Neural-network predictions for real and hypothetical materials

## La$_{0.48}$Mg$_{0.38}$B$_{0.14}$O$_{1.31}$ glass
ML-r2SCAN results
remark: a learned potential made the glass
ε$_s$: 18.7

## B$_{0.68}$Ti$_{0.25}$Si$_{0.07}$O$_{1.66}$ glass
ML-r2SCAN results
remark: a learned potential made the glass
ε$_s$: 6.39

## Sn$_{0.63}$Al$_{0.28}$In$_{0.09}$O$_{1.815}$ glass
ML-r2SCAN results
remark: a learned potential made the glass
ε$_s$: 13.4

## amorphous Zr78Te12Hf10 oxide
ML-r2SCAN results
remark: a learned potential made the glass
ε$_s$: 22.3

## Ti$_{0.48}$Si$_{0.44}$Nb$_{0.08}$O$_{2.04}$ glass
ML-r2SCAN results
remark: a learned potential made the glass
ε$_s$: 10.8

## amorphous Ge67P4Se29
ML-r2SCAN results
remark: a learned potential made the glass
ε$_s$: 22.1

## amorphous Si80Hf9B8As3 oxide
ML-r2SCAN results
remark: a learned potential made the glass
ε$_s$: 4.44

## Te$_{0.79}$Ta$_{0.21}$O$_{2.105}$ glass
ML-r2SCAN results
remark: a learned potential made the glass
ε$_s$: 23.8